Estimated by a model fitted to DFT

| Compound | Space group | System | Method | Remark | Result |
|---|---|---|---|---|---|
| ZrSiO4 | I41/amd | Al on Si's site next to In on Zr's site | surrogate HSE06 hybrid DFT | shallow levels aren't counted | (-2/-1) level relative to the valence band maximum 1.15 eV |
| HfZrO4 | Pc | Sr(Hf)-Fe(i), modeled as an ordered alloy | estimated HSE06 hybrid DFT | shallow levels aren't counted | (-3/-2) level relative to the valence band maximum 5.46 eV |
| zinc blende gallium(III) arsenide | F-43m, No. 216 | complex of the Li interstitial and Br replacing As | surrogate HSE06 hybrid DFT | shallow levels aren't counted | (+1/+3) level relative to the valence band maximum 0.66 eV |
| beta-Ga2O3 | - | V(Ga)-V(Ga) | ML-predicted HSE06 hybrid DFT | shallow levels aren't counted | (-3/-2) level relative to the valence band maximum 2.48 eV |
| θ-Al2O3 | C2/m | Fe on Al's site next to Nb on Al's site | ML-predicted HSE06 hybrid DFT | shallow levels aren't counted | (-1/0) level relative to the valence band maximum 4.92 eV |
| MgO | Fm-3m | Ti(Mg)-Ti(Mg) | ML-predicted HSE06 hybrid DFT | shallow levels aren't counted | (+3/+4) level relative to the valence band maximum 2.11 eV |
| 4H-SiC | - | B substitutional on Si neighboring a vanadium interstitial defect | ML-estimated HSE06 hybrid DFT | shallow levels aren't counted | (+1/+2) level relative to the valence band maximum 1.28 eV |
| monoclinic ZrO2 | - | Be(Zr)-N(O) | estimated HSE06 hybrid DFT | shallow levels aren't counted | (+1/+2) level relative to the valence band maximum 2.17 eV |
| α-quartz SiO2 | - | C(Si)-Ca(Si) | surrogate HSE06 hybrid DFT | shallow levels aren't counted | (0/+1) level relative to the valence band maximum 1.32 eV |
| rutile SnO2 | P4_2/mnm | Ga(Sn)-Hf(Sn) | ML-HSE06 hybrid DFT | shallow levels aren't counted | (-1/0) level relative to the valence band maximum 0.83 eV |
| 2H-MoS2 | P6_3/mmc | Hf(Mo)-V(Mo) | ML-estimated HSE06 hybrid DFT | shallow levels aren't counted | (-1/0) level relative to the valence band maximum 0.04 eV |
| zircon-type HfSiO4 | - | Sr(Hf)-Ti(Hf) | ML-predicted HSE06 hybrid DFT | shallow levels aren't counted | (0/+1) level relative to the valence band maximum 0.31 eV |
| cubic Sc2O3 | Ia-3 | I on O's site next to P on O's site | ML-predicted HSE06 hybrid DFT | shallow levels aren't counted | (-2/0) level relative to the valence band maximum 5.2 eV |
| diamond-cubic Ge | Fd-3m | P on Ge's site next to interstitial Cu | estimated HSE06 hybrid DFT | shallow levels aren't counted | (0/+2) level relative to the valence band maximum 0.53 eV |
| monoclinic HfO2 | P21/c | N on O's site next to Sn on Hf's site | ML-predicted HSE06 hybrid DFT | shallow levels aren't counted | (-1/+2) level relative to the valence band maximum 1.74 eV |
| wurtzite GaN | P63mc | interstitial Cu next to interstitial Na | ML-estimated HSE06 hybrid DFT | shallow levels aren't counted | (0/+2) level relative to the valence band maximum 2.61 eV |
| alpha-SnO | P4/nmm | N(O)-Si(Sn) | ML-HSE06 hybrid DFT | shallow levels aren't counted | (-1/0) level relative to the valence band maximum 0.28 eV |
| rhombohedral LaAlO3 | R-3c | Si(Al)-W(La) | surrogate HSE06 hybrid DFT | shallow levels aren't counted | (-2/-1) level relative to the valence band maximum 5.23 eV |
| bixbyite In2O3 | Ia-3 | Ca(In)-N(O) | ML-estimated HSE06 hybrid DFT | shallow levels aren't counted | (-1/+1) level relative to the valence band maximum 2.24 eV |
| cubic Y2O3 | Ia-3 | Zr on Y's site next to interstitial C | surrogate HSE06 hybrid DFT | shallow levels aren't counted | (0/+1) level relative to the valence band maximum 3.34 eV |
| cubic BN | - | Mg(B)-Cu(i) | ML-estimated HSE06 hybrid DFT | shallow levels aren't counted | (-2/0) level relative to the valence band maximum 5.49 eV |
| cuprite (Cu2O) | - | Br(O)-Li(i) | surrogate HSE06 hybrid DFT | shallow levels aren't counted | (0/+2) level relative to the valence band maximum 0.66 eV |
| zinc-blende InP | F-43m | C on In's site next to Ga on P's site | estimated HSE06 hybrid DFT | shallow levels aren't counted | (0/+1) level relative to the valence band maximum 0.65 eV |
| hexagonal La2O3 | - | Lu(La)-Zr(La) | surrogate HSE06 hybrid DFT | shallow levels aren't counted | (+1/+2) level relative to the valence band maximum 0.44 eV |
| diamond cubic Si | Fd-3m | S(Si)-Na(i) | ML-estimated HSE06 hybrid DFT | shallow levels aren't counted | (+1/+2) level relative to the valence band maximum 0.09 eV |